Surrogate-model predictions

According to ML-estimated HSE06 hybrid DFT, a W substitutional on Zr next to a S substitutional on O (WZr–SO) in monoclinic ZrO$_2$ (space group P2$_1$/c, monoclinic) has an E$_b$ for S$_\text{O}$′ + W$_\text{Zr}$′ → (S$_\text{O}$–W$_\text{Zr}$)′′ (positive = bound) of 0.92 eV.
According to surrogate HSE06 hybrid DFT, the Cr interstitial next to a Zn substitutional on Al (Cr$_\text{i}$–Zn$_\text{Al}$) in wurtzite AlN (space group P6$_3$mc, hexagonal) has an E$_b$ for n-type limit, E$_F$ = E$_c$ (positive = bound) of 0.24 eV.